1. Zn16Si8O31S (P1), (01-1) surface, from the bulk band edges: ML-HSE06 IP 7.96 eV